Estimates, from a fitted model

For each compound: ML-estimated electronic permittivity; ML-estimated thermal conductivity [W/(m K)]; ML-estimated band gap [eV]; ML-estimated formation enthalpy [eV/atom]
FeI3 (P6_3/m) = 5.9 1.06 2.50 -0.30
C0.94Ga0.06 = 6.0 76 1.89 0.11
B2CdO4 = 2.97 6.7 5.10 -2.36
ZrI3.05F0.05 = 8.1 0.98 0.80 -1.14
Zn2GaCr3S8 = 7.4 2.91 1.77 -0.96
GaCdBr5 = 3.53 0.78 3.99 -1.08
Pb0.27Sn0.73Te = 44.3 2.08 0.07 -0.32
NiCr2Y6Ba3Se16 = 7.7 0.70 0.83 -1.75
AlCe2O6Ru = 6.0 3.84 1.14 -3.06
TcLiO4 (I41/a) = 4.04 2.77 3.27 -1.70
As0.95P0.05O2 = 3.47 2.13 4.42 -1.43
V2Fe0.81Co0.19O4 = 5.6 5.2 1.15 -2.27
As0.4P0.6 = 12.2 12.3 0.21 -0.03
PtF2 = 3.77 9.1 2.64 -1.22
Ag2S2.35SnTe1.65Zn = 7.7 0.60 1.28 -0.38
MnLaPS = 9.2 3.54 0.94 -1.58